Estimates for ideal, clean interfaces

Sb(0001) on Ti-terminated Ti5Si3(10−11)
functional: ML-predicted r²SCAN+rVV10
remark: this method has passed no lab check, and failed one on pairs that react
ideal work of separation: 1.88 J m⁻²

P4mm BaTiO3(100) on P4/nmm LaOF(100)
functional: ML-predicted r²SCAN+rVV10
ideal work of separation: 2.04 J m⁻²

β′-TaRu(101) deposited on hexagonal Ta2GaC(0001)
functional: ML-predicted r²SCAN+rVV10
ideal work of separation: 5.18 J m⁻²

cubic Laves phase PrPt2(110) deposited on orthorhombic LaGaO3(001)
functional: ML-predicted r²SCAN+rVV10
remark: this method failed a lab check: work of separation
ideal work of separation: 2.15 J m⁻²

body-centered tetragonal In(001) deposited on C15 ScNi2(111)
functional: ML-predicted r²SCAN+rVV10
ideal work of separation: 2.63 J m⁻²

cubic YSb(100) deposited on PbFCl-type BaHBr(001)
functional: ML-predicted r²SCAN+rVV10
remark: this method failed a lab check: work of separation
ideal work of separation: 0.76 J m⁻²

P-6m2 WC(11-20) on Pnma SrCaGe(001)
functional: ML-predicted r²SCAN+rVV10
remark: this method failed a lab check: work of separation
ideal work of separation: 2.24 J m⁻²

hexagonal MoC(11-20) deposited on cubic Nb3Pt(110)
functional: ML-predicted r²SCAN+rVV10
ideal work of separation: 4.74 J m⁻²

cubic SrSe(100) deposited on monoclinic Ba2Bi2O5(100)
functional: ML-predicted r²SCAN+rVV10
ideal work of separation: 0.52 J m⁻²

cubic LaRu2(110) deposited on D022 NbGa3(001)
functional: ML-predicted r²SCAN+rVV10
ideal work of separation: 3.39 J m⁻²

hexagonal Re(10-10) deposited on rutile IrO2(110)
functional: ML-predicted r²SCAN+rVV10
ideal work of separation: 3.59 J m⁻²

Nb(110) on LaB6(111) (calcium hexaboride structure)
functional: ML-predicted r²SCAN+rVV10
remark: this method has passed no lab check, and failed one on pairs that react
ideal work of separation: 3.44 J m⁻²